Estimates from a network trained on simulations:

BaDy₂O₆ (space group P-31m), neutral oxygen vacancy, O-rich conditions | ML-r2SCAN | formation energy E_f 0.57 eV
Hf7Zr7Sc2C11O5 (space group I4/mmm), neutral O vacancy, O-rich | ML-PBEsol | formation energy E_f 5.73 eV
Y₂CoZn₈ (space group P4/mmm), neutral yttrium vacancy, Y-rich conditions | ML-r2SCAN | formation energy E_f 2.77 eV
Hf₃CN₂ (space group Immm), neutral nitrogen vacancy, N-rich conditions | ML-r2SCAN | formation energy E_f 3.63 eV
B2 YCu, neutral yttrium vacancy, Y-rich conditions | ML-r2SCAN | formation energy E_f 2.13 eV
Ti₂IrTl (space group I4/mmm), neutral titanium vacancy, Ti-rich conditions | ML-r2SCAN | formation energy E_f 1.15 eV
Mg2Ge3Si (space group R-3m), neutral Ge vacancy, Ge-rich | ML-r2SCAN | formation energy E_f 1.32 eV
TiNi2Ir (space group Cmcm), neutral Ni vacancy, Ni-rich | ML-r2SCAN | formation energy E_f 1.87 eV
Li₁₂Ga₂S₅ (space group R-3m), neutral sulfur vacancy, S-rich conditions | ML-r2SCAN | formation energy E_f 5.06 eV
MgCdS₂ (space group Pmc2₁), neutral magnesium vacancy, Mg-rich conditions | ML-r2SCAN+rVV10 | formation energy E_f 6.30 eV
Yb4YLu2O7 (space group R3m), neutral O vacancy, O-rich | ML-r2SCAN | formation energy E_f 6.75 eV
ZrCuSb (space group P6₃/mmc), neutral antimony vacancy, Sb-rich conditions | ML-r2SCAN+rVV10 | formation energy E_f 2.74 eV
TaSbO₅ (space group Cc), neutral oxygen vacancy, O-rich conditions | ML-PBEsol | formation energy E_f 2.50 eV
LaIrSi (space group P-62m), neutral lanthanum vacancy, La-rich conditions | ML-r2SCAN | formation energy E_f 3.00 eV
BaCa₂Y₆O₁₂ (space group Fm-3m), neutral yttrium vacancy, Y-rich conditions | ML-r2SCAN | formation energy E_f 13.14 eV
Sc₂Ru₅B₄ (space group Pbam), neutral scandium vacancy, Sc-rich conditions | ML-r2SCAN | formation energy E_f 4.42 eV
FeCoSi₂ (space group R3), neutral silicon vacancy, Si-rich conditions | ML-r2SCAN | formation energy E_f 2.16 eV
Y₆Mg₂Zn (space group Immm), neutral zinc vacancy, Zn-rich conditions | ML-PBEsol | formation energy E_f 1.56 eV
CaO₃ (space group Aea2), neutral oxygen vacancy, O-rich conditions | ML-r2SCAN | formation energy E_f 0.34 eV
NbFeGe3C (space group Cm), neutral Nb vacancy, Nb-rich | ML-r2SCAN | formation energy E_f 3.30 eV
inverse perovskite Ti₃InN, neutral nitrogen vacancy, N-rich conditions | ML-r2SCAN | formation energy E_f 4.19 eV
Cs12LiAg5BiPa5Te24 (space group F222), neutral Ag vacancy, Ag-rich | ML-r2SCAN | formation energy E_f 0.98 eV
Sc₂AlN₃ (space group P3m1), neutral nitrogen vacancy, N-rich conditions | ML-r2SCAN | formation energy E_f 3.26 eV
Mg2CrTi5B2 (space group P4/mbm), neutral B vacancy, B-rich | ML-r2SCAN | formation energy E_f 2.47 eV